{"formula": "Nb5SnPb6O17", "sg": "I4/mmm", "xc": "ML-r2SCAN+rVV10", "heat of formation [eV/atom]": -2.16}
{"formula": "Rh2Al2Mn", "sg": "P21/m", "xc": "ML-r2SCAN+rVV10", "heat of formation [eV/atom]": -0.82}
{"formula": "triclinic GaInLi6Sr2Se8", "sg": "P-1", "xc": "ML-hybrid DFT (HSE06)", "heat of formation [eV/atom]": -1.38}
{"formula": "orthorhombic In2SrRbBr5", "sg": "Cmc2_1", "xc": "ML-r2SCAN+rVV10", "heat of formation [eV/atom]": -1.55}
{"formula": "tetragonal Pd5Co", "sg": "P4/mmm", "xc": "ML-DFT (r2SCAN)", "heat of formation [eV/atom]": -0.01}
{"formula": "triclinic Ga2Ni5Sn5Te20Ru3", "sg": "P1", "xc": "ML-DFT (r2SCAN)", "heat of formation [eV/atom]": -0.25}
{"formula": "monoclinic Ta2NiMg2O8", "sg": "C2/c", "xc": "ML-DFT (r2SCAN)", "heat of formation [eV/atom]": -2.83}
{"formula": "monoclinic Mg3FeP4O16", "sg": "Pc", "xc": "ML-r2SCAN+U", "heat of formation [eV/atom]": -2.41}
{"formula": "KAu2Zn2", "sg": "I4/mmm", "xc": "ML-r2SCAN+rVV10", "heat of formation [eV/atom]": -0.27}
{"formula": "Ti13Co14NiPd8", "sg": "P4/mmm", "xc": "ML-DFT (r2SCAN)", "heat of formation [eV/atom]": -0.41}
{"formula": "monoclinic Na2Sb3Te6", "sg": "C2/m", "xc": "ML-r2SCAN+rVV10", "heat of formation [eV/atom]": -0.39}
{"formula": "orthorhombic Ta3InO6", "sg": "Cmm2", "xc": "ML-DFT (r2SCAN)", "heat of formation [eV/atom]": -2.51}